a-GaGeSiTe (atomic ratio Ga:Ge:Si:Te = 14:25:10:51)
functional: ML-r²SCAN with HSE06's shift
remark: a learned potential made the glass; this method failed a lab check
predicted Tauc-plot optical bandgap: 0.72 eV

NaAg2LuF8 (space group I422, #97)
functional: ML-r²SCAN
modulus of rigidity (G): 28.2 GPa

interface of La0.5Bi0.5Al0.75Sc0.25O3 with CaHfxSn1−xO3 (x = 0.25) (substrate: CaTiO3(001))
functional: an ML model of a dielectric-dependent hybrid with spin–orbit coupling
remark: this method failed a lab check
valence band lineup (La0.5Bi0.5Al0.75Sc0.25O3 measured from CaHf0.25Sn0.75O3): 1.11 eV

interface of AlxGa1−xAs (x = 0.75) with GaP1−xSbx (x = 0.5) (substrate: GaAs(110))
functional: ML-HSE06 with spin–orbit coupling
remark: this method failed a lab check
valence band lineup (Al0.75Ga0.25As measured from GaP0.5Sb0.5): -0.85 eV

K3Cu2O5 (space group Cmmm, #65)
functional: ML-r²SCAN+U
ΔEf: -1.08 eV per atom

interface of GaAs with In0.3125Al0.6875As0.5625Sb0.4375 (substrate: GaAs(001))
functional: ML-HSE06 with spin–orbit coupling
remark: this method failed a lab check
valence band lineup (GaAs measured from In0.3125Al0.6875As0.5625Sb0.4375): -0.44 eV

NiAl(110)/bixbyite-type In2O3(110) interface
functional: ML-r²SCAN+rVV10 with HSE06 band edges
n-type Schottky barrier: -0.34 eV

Be15MoS16 (space group I-42m)
functional: ML-r²SCAN
effective mass of holes: 2.57 m₀